Formula, Functional, Remark, Mass density [g/cm³]
amorphous silicon potassium calcium oxide (Si₀.₄₅K₀.₄₅Ca₀.₁O₁.₂₂₅), ML-r2SCAN+rVV10, a learned potential made the glass, 2.51
amorphous zinc aluminum silicon oxide (Zn₀.₅₈Al₀.₃₂Si₀.₁O₁.₂₆), ML-r2SCAN+rVV10, a learned potential made the glass, 4.26
"amorphous Fe-Si-B-Zr (11 at.% Si, 8 at.% B and 3 at.% Zr, balance Fe)", ML-DFT-r2SCAN, a learned potential made the glass, 7.14
amorphous Hf47Zr38Y15 oxide, ML-r2SCAN+rVV10, a learned potential made the glass, 7.35
"amorphous HfPON (29.7 at.% Hf, 3.7 at.% P, 62.6 at.% O and 4 at.% N)", ML-r2SCAN+rVV10, a learned potential made the glass, 8.68
amorphous Si84Ca8B8 oxynitride with 35% N, ML-r2SCAN+rVV10, a learned potential made the glass, 2.56
amorphous zirconium titanium niobium oxide (Zr₀.₆₂Ti₀.₂₈Nb₀.₁O₂.₀₅), ML-r2SCAN+rVV10, a learned potential made the glass, 5.05
"amorphous Fe-B-P (28 at.% B and 22 at.% P, balance Fe)", ML-DFT-r2SCAN, a learned potential made the glass, 6.15
amorphous Al38B37Hf25 oxynitride with 11% N, ML-r2SCAN+rVV10, a learned potential made the glass, 4.81
amorphous hafnium tantalum strontium lanthanum oxide (Hf₀.₅₁Ta₀.₂₆Sr₀.₁₂La₀.₁₁O₁.₉₅₅), ML-r2SCAN+rVV10, a learned potential made the glass, 8.10
amorphous Si78C22 oxynitride with 61% N, ML-r2SCAN+rVV10, a learned potential made the glass, 2.94
amorphous tin boron oxide (Sn₀.₆₅B₀.₃₅O₁.₈₂₅), ML-r2SCAN+rVV10, a learned potential made the glass, 5.35